Rough figures, taken from calculations and perturbed at random.

For reference, the approximate r²SCAN segregation energy from bulk Si<sub>0.5</sub>Ge<sub>0.5</sub> for interstitial Li at the Si<sub>0.5</sub>Ge<sub>0.5</sub>/Si(110) interface (1.19·10¹⁴ at./cm²) (remark: the alloy is an ordered stand-in) is 0.04 eV.
The activation barrier for 3D migration (upper bound) that approximate r²SCAN assigns to Pt migration by the vacancy mechanism in TiSi2 (Fddd, C54, on Ti's site, paired with a vacancy of Ti) is about 4.8 eV.
With the approximate HSE06 functional, the complex binding energy for Na<sub>Ca</sub>′ + Y<sub>Ca</sub>′ → (Na<sub>Ca</sub>–Y<sub>Ca</sub>)′′ (positive if bound) for a nearest-neighbor Y<sub>Ca</sub>–Na<sub>Ca</sub> pair in fluorite calcium fluoride (remark: the host may rearrange around Na_Ca–Y_Ca(-2); the host may rearrange around Y_Ca(-1)) works out to -0.69 eV.
Approximate r²SCAN puts the relative energy (Si site in bulk-like Si<sub>0.75</sub>Ge<sub>0.25</sub> vs. main interface site) for an interfacial B_Ge or B_Si defect in the Si<sub>0.75</sub>Ge<sub>0.25</sub>/Si(001) heterostructure (1.69·10¹⁴ at./cm²) (remark: the alloy is an ordered stand-in) at -0.1 eV.
As for a nearest-neighbor Ge<sub>Ga</sub>–C<sub>O</sub> pair in monoclinic gallia (remark: C_O–Ge_Ga(+5) may not be converged; the host may rearrange around C_O–Ge_Ga(+5)), the metastable (6+/5+) charge transition level above the VBM with approximate r²SCAN comes out at -0.19 eV.
System: the gallium–vacancy pair moving on the rhodium sublattice in metallic rhodium; functional: approximate r²SCAN; vacancy formation energy (E<sub>vf</sub>): 2.16 eV.
Turning to a nearest-neighbor Al<sub>Hf</sub>–Al<sub>Hf</sub> pair in ferroelectric orthorhombic hafnium dioxide (remark: the host may rearrange around Al_Hf–Al_Hf(0)), the approximate HSE06 metastable (0/-) charge transition level above the VBM amounts to about 2.4 eV.
Method: approximate r2SCAN+rVV10; property: work per unit area to separate the interface into two free surfaces; structure: Zr<sub>2</sub>Si (101) (I4/mcm) on top of CdP<sub>2</sub> (100) (Pna2<sub>1</sub>) (remark: this method failed a lab check: work of separation); value: 2.3 J/m².
